# Neural-network predictions

formula, functional, remark, effective work function [eV]
amorphous SiO2 with a Ca3V metal gate, ML-DFT-r2SCAN, a learned potential made the glass; this method failed a lab check, 3.0
amorphous HfSiO4 with a crystalline PtZrC2 metal gate, ML-DFT-r2SCAN, a learned potential made the glass; this method failed a lab check, 4.5
amorphous Al2O3 with a largely disordered Al3Ir metal gate, ML-DFT-r2SCAN, a learned potential made the glass; this method failed a lab check, 3.6
Ru3Al on amorphous SiO2, ML-DFT-r2SCAN, a learned potential made the glass; this method failed a lab check, 4.3